Output of a DFT surrogate for known or invented materials (not first-principles results).

ML-r²SCAN+rVV10 with HSE06 band edges predicts that Br on Se's site in Y2Se3 (space group Fddd) (in the growth that favours it most) (remark: further charges may be stable) has a midgap formation energy of -0.6 eV.
ML-DFT-PBEsol predicts that Cu2Zn8Ga (space group C2/m) has a room-temperature resistivity of 8 μΩ-cm.